Surrogate-model predictions for known or invented materials (not simulated directly).

## C19H11Cl2MnSe3 (P-1)
ML-r²SCAN+rVV10 shifted to the HSE06 gap results
real refractive index (589 nm): 2.14

## Sn6BAsF18 (P2_1/m)
ML-r²SCAN+rVV10 shifted to the HSE06 gap results
real refractive index (589 nm): 1.75

## Sm4O4Br3Cl (Amm2)
ML-r²SCAN+rVV10 shifted to the HSE06 gap results
real refractive index (589 nm): 2.04

## C22H24N4O10 (P-1)
ML-r²SCAN+rVV10 shifted to the HSE06 gap results
real refractive index (589 nm): 1.80

## NbCr3Li2S8 (P222_1)
ML-r²SCAN shifted to the HSE06 gap results
real refractive index (589 nm): 3.26

## MoRb2F5Cl (Fmm2)
ML-r²SCAN+U+rVV10 shifted to the HSE06 gap results
real refractive index (589 nm): 1.60

## InAsO3 (R3m)
ML-r²SCAN shifted to the HSE06 gap results
real refractive index (589 nm): 1.89

## InYAgCl5 (R32)
ML-r²SCAN+rVV10 shifted to the HSE06 gap results
real refractive index (589 nm): 1.91

## C18H26Ta4O10Se2 (P-1)
ML-r²SCAN+rVV10 shifted to the HSE06 gap results
real refractive index (589 nm): 1.94

## Cr2Ba3O6 (Pmma)
ML-r²SCAN+U shifted to the HSE06 gap results
real refractive index (589 nm): 2.18

## ScK2Te2S7 (P-1)
ML-r²SCAN+rVV10 shifted to the HSE06 gap results
real refractive index (589 nm): 2.96

## NpHfLiS4 (Imma)
ML-r²SCAN+rVV10 shifted to the HSE06 gap results
real refractive index (589 nm): 2.62

## K2LiNpS4 (P2/m)
ML-r²SCAN shifted to the HSE06 gap results
real refractive index (589 nm): 2.65

## C14H32B2MnO18 (P-1)
ML-r²SCAN+rVV10 shifted to the HSE06 gap results
real refractive index (589 nm): 1.64

## PtZn3Ca2O4F8 (P-3m1)
ML-r²SCAN+rVV10 shifted to the HSE06 gap results
real refractive index (589 nm): 1.65

## C18H14K2OTi (P-1)
ML-r²SCAN+rVV10 shifted to the HSE06 gap results
real refractive index (589 nm): 1.90